A fitted model's guesses for possibly hypothetical materials (not calculations):

| formula | space group | system | method | remark | result |
|---|---|---|---|---|---|
| InGaSb (In content 18.75%)/In0.1875Al0.8125As0.75Sb0.25 heterostructure, pseudomorphic on In0.125Al0.875Sb(001) | - | - | ML-HSE06 + SOC | this method failed a lab check | band offset VBM(In0.1875Ga0.8125Sb) − VBM(In0.1875Al0.8125As0.75Sb0.25) 0.5 eV |
| Ta5Cr | P4/mmm | - | ML-DFT-r2SCAN | - | formation enthalpy 0.0 eV per atom |
| Al3Ga5O12 | Ia-3d | Ga and Al on each other's sites, charge: 0 | ML-DFT-r2SCAN | - | defect formation energy E_form of a closely spaced antisite pair 0.2 eV |
| ZrCu5/GaN (10-10) | - | - | ML-DFT-r2SCAN | - | interfacial energy σ 0.5 J m⁻² |
| Mg3W/amorphous HfO2, interfacial oxygen 7 nm⁻² | - | - | ML-DFT-r2SCAN | a learned potential made the glass; this method failed a lab check | metal gate effective work function 3.4 eV |
| GaAs/In0.625Al0.3125Ga0.0625P on AlP0.25Sb0.75(001) | - | - | ML-HSE06 + SOC | this method failed a lab check | band offset CBM(In0.625Al0.3125Ga0.0625P) − CBM(GaAs) 0.5 eV |
| Cs3BSe3 | P21/c | - | ML-DFT-HSE06 | - | predicted VBM–CBM gap 3.2 eV |
| CaV2O6 (calcium metavanadate) | P1 | temp. 300 K | ML-r2SCAN+U | - | phonon thermal conductivity of the isotopically pure crystal 2.6 W/mK |